Rough figures, taken from calculations and perturbed at random

α-Al₂O₃ (R-3c), complex of a Ge atom occupying an Al lattice site and a Zr atom occupying an Al lattice site / approximate DFT-HSE06 (remark: some electrons of Ge_Al–Zr_Al(-4) may be the host's own; Ge_Al–Zr_Al(-4) may not be converged; the host may rearrange around Ge_Al–Zr_Al(-4); some electrons of Ge_Al(-3) may be the host's own) / binding energy (positive if they attract) (Fermi level at the conduction band's bottom): 1.04 eV
β-Ga₂O₃, complex of a C atom occupying an O lattice site and a Ti atom occupying a Ga lattice site / approximate DFT-HSE06 / binding energy (positive if they attract) (C_O(0) + Ti_Ga(+1) → C_O–Ti_Ga(+1)): 0 eV